Predictions of a model fitted to DFT for real and hypothetical materials (not simulated directly)

Compound; Space group; Case; Method; Migration barrier [eV]
tetragonal ordered Hf₀.₇₅Zr₀.₂₅Pd₃; P4/mmm, No. 123; Va_Pd migration, path: the easiest; ML-r2SCAN on a learned potential's paths; 1.47
cubic ordered Cd₀.₁₂₅Zn₀.₈₇₅S; F4̄3m, No. 216; Znᵢ migration, ion charge: 2, path: the easiest; ML-HSE06 on a learned potential's paths; 0.84
triclinic TlCd₃Hg₂S₅O; P1̄, No. 2; Va_Cd migration, ion charge: 2, path: the easiest; ML-HSE06 on a learned potential's paths; 0.94
Sm2Si3O9; Ia-3; Sm migration by the interstitial mechanism, charge: 3, path: the easiest; ML-HSE06 on a learned potential's paths; 2.39
monoclinic Zr₂VS₆; C2/m, No. 12; Sᵢ migration, path: the easiest; ML-r2SCAN+rVV10 on a learned potential's paths; 0.58
orthorhombic W₂AlC₂; Cmmm, No. 65; Va_C migration, path: the easiest; ML-r2SCAN on a learned potential's paths; 2.09
cubic strontium metatantalate; Pm3̄m, No. 221; Va_Sr migration, ion charge: 2, path: the easiest; ML-HSE06 on a learned potential's paths; 4.19
rhombohedral MgIn₂SnO₆; R3, No. 146; Va_Mg migration, ion charge: 2, path: the easiest; ML-r2SCAN on a learned potential's paths; 3.54
tetragonal Mg₃SiGe₂As₆; I4/mmm, No. 139; Mgᵢ migration, ion charge: 2, path: the easiest; ML-r2SCAN on a learned potential's paths; 0.43
cubic Sr₂ZrO₄; Fd3̄m, No. 227; Va_Sr migration, ion charge: 2, path: the easiest; ML-r2SCAN on a learned potential's paths; 1.03
ZnBeS2; I-42d; Zn migration by the vacancy mechanism, charge: 2, path: the easiest; ML-HSE06 on a learned potential's paths; 1.01
SrTi2O4; Cmcm; O migration by the interstitial mechanism, charge: -2, path: the easiest; ML-HSE06 on a learned potential's paths; 0.35
tetragonal Rh₂TlAs₂; I4/mmm, No. 139; Tlᵢ migration, path: the easiest; ML-r2SCAN on a learned potential's paths; 0.27
TaMo2; Fd-3m; Mo migration by the interstitial mechanism, path: the easiest; ML-r2SCAN on a learned potential's paths; 0.31
orthorhombic ThMnAl; Imma, No. 74; Va_Al migration, path: the easiest; ML-r2SCAN on a learned potential's paths; 1.00
monoclinic Mn₈Te₃Pd₄Se₃S₆; C2/c, No. 15; Seᵢ migration, path: the easiest; ML-HSE06 on a learned potential's paths; 0.57
trigonal BaHfWO₆; P3̄1c, No. 163; Baᵢ migration, ion charge: 2, path: the easiest; ML-HSE06 on a learned potential's paths; 0.74
tetragonal Ba₆Cu₂Sn₇; P4/mmm, No. 123; Va_Cu migration, path: the easiest; ML-r2SCAN on a learned potential's paths; 1.15
rhombohedral Ca₃Ni₈Cu; R3̄m, No. 166; Cuᵢ migration, path: the easiest; ML-r2SCAN on a learned potential's paths; 0.42
triclinic Ag₂HfGeO₅; P1̄, No. 2; Va_Hf migration, ion charge: 1, path: the easiest; ML-HSE06 on a learned potential's paths; 2.31
tetragonal K₂MnMo₅N₁₀; I4̄, No. 82; Va_Mn migration, path: the easiest; ML-r2SCAN on a learned potential's paths; 1.95
Hg2Zn3TeS4; I-4m2; Zn migration by the vacancy mechanism, charge: 2, path: the easiest; ML-r2SCAN+rVV10 on a learned potential's paths; 1.03
monoclinic InGa₅S₆; Cm, No. 8; Sᵢ migration, path: the easiest; ML-r2SCAN on a learned potential's paths; 0.92
YFe3Al2; Cmmm; Y migration by the interstitial mechanism, path: the easiest; ML-r2SCAN on a learned potential's paths; 0.75
rhombohedral Ag₇Cd₆; R3̄m, No. 166; Cdᵢ migration, path: the easiest; ML-r2SCAN on a learned potential's paths; 0.22
hexagonal V₂OsC; P6₃/mmc, No. 194; Va_C migration, path: the easiest; ML-r2SCAN on a learned potential's paths; 3.41
Sc3Sn; P63/mmc; Sc migration by the vacancy mechanism, path: the easiest; ML-r2SCAN on a learned potential's paths; 0.82
cubic TlCu₄Au₃O₁₂; Im3̄, No. 204; Cuᵢ migration, ion charge: 2, path: the easiest; ML-r2SCAN on a learned potential's paths; 0.80
orthorhombic Cu₃AsS₄; Pmn2₁, No. 31; Sᵢ migration, path: the easiest; ML-HSE06 on a learned potential's paths; 0.53
monoclinic LuZr₂NbO₈; C2, No. 5; Va_Lu migration, ion charge: 2, path: the easiest; ML-HSE06 on a learned potential's paths; 2.81
orthorhombic MnTa₈Te₈; Pnma, No. 62; Teᵢ migration, path: the easiest; ML-r2SCAN on a learned potential's paths; 0.51
ScZn2; P63/mmc; Zn migration by the interstitial mechanism, path: the easiest; ML-r2SCAN on a learned potential's paths; 0.18